Read every value below as a machine-learned estimate of what the stated method would give, not as a calculation or measurement. Some random noise has been added.

Turning to the Ge-on-Si substitution at the MgGa2 (relaxed from COD 1523559)/Si(111) interface (remark: an idealized interface), the ML-estimated r2SCAN segregation energy (energy change on moving the dopant from inside the semiconductor to its most stable interface site) amounts to -0.21 eV.
The ML-estimated r2SCAN data give the segregation energy (negative when the best interface site is more stable than a site inside the semiconductor) for a single Zr interstitial at the Si(001) face beneath a layer of Hf2Cu (relaxed from COD 1524980) (remark: an idealized interface) as about -3.55 eV.
Our ML-estimated r2SCAN estimate of the segregation energy (best interface site versus semiconductor bulk, negative values favour pile-up) for interstitial Mo at the junction of YSn3 (relaxed from COD 4343790) and SiGe(001) (remark: an idealized interface) is about -1.26 eV.
With exchange and correlation described by ML-estimated r2SCAN, the segregation energy per dopant atom for the S interstitial located at the Si(110)/LaGe boundary (remark: an idealized interface) is -3.24 eV.
Note on N on the Si sublattice at the plane of contact between amorphous Si0.7Ge0.3O2 and Si(001) (remark: an idealized interface; a learned potential made the glass): segregation energy (minimum dopant energy over interface sites minus its energy within the semiconductor) with ML-estimated r2SCAN is -2.4 eV.
